compound; space group; functional; remark; result
crystalline Hf3NbN4 on amorphous Al2O3, interfacial oxygen 7 nm⁻²; -; ML-r2SCAN; "a learned potential made the glass; this method failed a lab check"; effective work function 4.90 eV
ZnNi14Sn6TeSe6; R-3m, rhombohedral; ML-r2SCAN; -; phonon-limited resistivity at 300 K 48 μΩ cm
WC(10-10) (P-6m2)/BaSnO3(110) (Pm-3m) interface; -; ML-r2SCAN+rVV10; this method failed a lab check; work of separation 1.68 J/m²
Ti0.64Ge0.21Bi0.15O1.925 glass; -; ML-r2SCAN with HSE06's shift; "a learned potential made the glass; this method failed a lab check"; predicted Tauc gap 3.96 eV
Li3NbSe4; P-43m, cubic; ML-r2SCAN and r2SCAN+rVV10; -; static dielectric constant 4.47
Tl2CuRhAu3F9; Fm-3m, cubic; ML-r2SCAN; -; mean electron effective mass 0.90 m_e
cubic Gd2Ge2O7; -; ML-r2SCAN+U; -; shear modulus 117 GPa
CuAu(101) on SiO2(0001) (quartz structure); -; ML-r2SCAN+rVV10 with HSE06 band edges; -; electron barrier 2.75 eV
GdDyC4; Cmmm, orthorhombic; ML-r2SCAN+rVV10; 4f levels left out; predicted band gap 0.00 eV
Li3LaY2(P2S6)3; P-1, triclinic; ML-r2SCAN; -; electronic permittivity by r2SCAN 5.01
La3InS6; Pnnm, orthorhombic; ML-r2SCAN; without LO-TO splitting; highest zone-center phonon frequency 354 cm-1
LiNb2O4H; Pc, monoclinic; ML-r2SCAN; -; static dielectric constant 19.3